Estimated by a model fitted to DFT

Fddd TiGe2(111) on Pnnm CuSe2(001) by surrogate r2SCAN+rVV10 => interface separation energy 1.21 J/m²
Im-3m Fe(100) deposited on P213 FeSi(100) by surrogate r2SCAN+rVV10 (remark: this method failed a lab check: work of separation) => interface separation energy 4.08 J/m²
R-3m Ti5Al2C3(0001) deposited on Fm-3m Co2MnAl(111) by surrogate r2SCAN+rVV10 => interface separation energy 4.85 J/m²
Pm-3n V3Ge(110) deposited on P213 RhSi(110) by surrogate r2SCAN+rVV10 => interface separation energy 5.14 J/m²
Ir(111) deposited on GeO2(100) (rutile type) by surrogate r2SCAN+rVV10 (remark: this method failed a lab check: a work of adhesion's change between two substrates) => work of interfacial separation per unit area 1.01 J/m²
Im-3m Fe(100) deposited on Fm-3m ZrB12(111) by surrogate r2SCAN+rVV10 => interface separation energy 5.24 J/m²
Fm-3m NiSi2(111) deposited on Fm-3m LiBr(100) by surrogate r2SCAN+rVV10 (remark: this method failed a lab check: work of separation) => interface separation energy 0.28 J/m²
Pm-3m Ni3Si(100) on P-6m2 InSe(0001) by surrogate r2SCAN+rVV10 (remark: this method failed a lab check: work of separation) => interface separation energy 1.52 J/m²